Neural-network predictions (not first-principles results):

- rhombohedral NiCo2SnTe6 [R3, no. 146]: ML-r²SCAN ΔE_f -0.1 eV per atom
- amorphous Al52Y28Sb20 oxide: an ML model of a learned potential mass density (ρ) 4.1 g/cm3
- tetragonal MgVNi6 [P4/mmm, no. 123]: ML-r²SCAN modulus of elasticity in shear 97 GPa
- rhombohedral AlBO3 [R-3c, no. 167], interstitial H atom (H_i): an ML model of the study of a defect (r2SCAN, against HSE06's band edges) (remark: further charges may be stable) defect formation energy at mid-gap under the most favorable growth conditions 2.6 eV
- monoclinic Rb2La4Mg3Cd3Te16 [P2_1/m, no. 11]: ML-r2SCAN+rVV10 predicted bandgap 0.0 eV
- 1T-TaS2–single-layer germanium monosulfide interface: ML-r2SCAN+rVV10 with HSE06 band edges (remark: this method failed a lab check) Φ_Bn 1.9 eV
- tetragonal SrMnGe [P4/mmm, no. 123]: ML-r²SCAN plasma frequency ω_p 0.7 eV
- La2In3 [I-4]: ML-r²SCAN electrical resistivity at 300 K 143 uOhm cm